Machine-learning estimates, not calculations

beta-gallium oxide [#12], Hf_Ga-La_Ga complex by ML-estimated HSE06 (remark: shallow levels aren't counted) -> (+/2+) double donor level above the valence band 0.32 eV
C-type yttrium oxide, Ba_Y-Sn_Y complex by surrogate HSE06 -> pairing energy (neutral pair from neutral constituents, positive = bound) 4.28 eV
orthorhombic hafnium oxide [#29], Ta_Hf-Mnᵢ complex by ML-estimated HSE06 -> pairing energy (Ta_Hf³⁻ + Mnᵢ⁻ -> (Ta_Hf–Mnᵢ)⁴⁻, positive = bound) 0.61 eV
rutile (titanium dioxide), C_Ti-Ga_Ti complex by ML-predicted HSE06 (remark: shallow levels aren't counted) -> (3-/-) transition level above the valence band 3.18 eV